formula, method, interface energy [J/m²]
BAs (001) covered by PdSn₃, ML-r²SCAN, 0.59